Estimated by a model fitted to DFT

## hexagonal La$_2$O$_3$, $\mathrm{P_{i}}$ diffusion, +1 charge state
ML-r2SCAN results
migration barrier: 1.16 eV

## wurtzite BeO, $\mathrm{P_{i}}$ diffusion, +3 charge state
ML-r2SCAN results
migration barrier: 2.15 eV

## zinc-blende GaP, diffusion of phosphorus-site fluorine via phosphorus vacancies, +1 charge state
ML-estimated HSE06 results
migration barrier: 2.71 eV

## LiTaO3 (R3c), Co migration by the interstitial mechanism, rhombohedral, charge +1
estimated r2SCAN results
migration barrier: 1.18 eV

## Ge (Fd-3m), Cr migration by the vacancy mechanism, diamond-cubic, on Ge's site, paired with a vacancy of Ge, charge -1
ML-predicted r2SCAN results
migration barrier: 0.97 eV

## rutile GeO$_2$, diffusion of oxygen-site bromine via oxygen vacancies, +3 charge state
estimated HSE06 results
migration barrier: 2.56 eV

## zircon-type ZrSiO$_4$, $\mathrm{Hf_{i}}$ diffusion, +2 charge state
ML-estimated r2SCAN results
migration barrier: 0.47 eV

## fluorite-type CaF$_2$, $\mathrm{S_{i}}$ diffusion, neutral
surrogate HSE06 results
migration barrier: 0.71 eV

## zinc-blende CdTe, $\mathrm{Cl_{i}}$ diffusion, +3 charge state
ML-estimated HSE06 results
migration barrier: 0.98 eV

## zinc-blende ZnSe, $\mathrm{Sb_{i}}$ diffusion, +3 charge state
ML-r2SCAN results
migration barrier: 1.15 eV

## rhombohedral YOF, diffusion of yttrium-site lanthanum via yttrium vacancies, -3 charge state
ML-estimated r2SCAN results
migration barrier: 3.16 eV

## zinc-blende GaAs, diffusion of arsenic-site fluorine via arsenic vacancies, -1 charge state
ML-HSE06 results
migration barrier: 2.69 eV

## Al2O3 (R-3c), Mn migration by the interstitial mechanism, corundum, charge +2
estimated r2SCAN results
migration barrier: 3.51 eV

## orthorhombic Si$_2$N$_2$O, $\mathrm{Al_{i}}$ diffusion, -1 charge state
ML-predicted r2SCAN results
migration barrier: 1.42 eV

## fluorite-type CoSi$_2$, diffusion of silicon-site molybdenum via silicon vacancies
ML-estimated r2SCAN results
migration barrier: 2.1 eV

## zinc-blende ZnTe, $\mathrm{S_{i}}$ diffusion, neutral
ML-estimated r2SCAN results
migration barrier: 0.56 eV

## SnO (P4/nmm), S migration by the interstitial mechanism, tetragonal, charge +2
ML-estimated HSE06 results
migration barrier: 1.23 eV

## zinc-blende BN, $\mathrm{Ge_{i}}$ diffusion, -2 charge state
ML-HSE06 results
migration barrier: 2.4 eV

## In2O3 (Ia-3), Ga migration by the interstitial mechanism, bixbyite, charge +3
ML-r2SCAN results
migration barrier: 1.03 eV

## 3C-SiC, diffusion of silicon-site scandium via silicon vacancies, +3 charge state
ML-predicted HSE06 results
migration barrier: 5.59 eV

## C (Fd-3m), Cr migration by the interstitial mechanism, diamond-cubic, charge 0
ML-r2SCAN results
migration barrier: 2.64 eV

## rutile SnO$_2$, diffusion of tin-site copper via tin vacancies, -6 charge state
surrogate r2SCAN results
migration barrier: 1.89 eV

## ZrO2 (P21/c), N migration by the interstitial mechanism, monoclinic, charge +1
ML-HSE06 results
migration barrier: 2.48 eV

## SiGe (F-43m), Be migration by the interstitial mechanism, ordered zinc-blende, charge 0
ML-estimated HSE06 results
migration barrier: 0.75 eV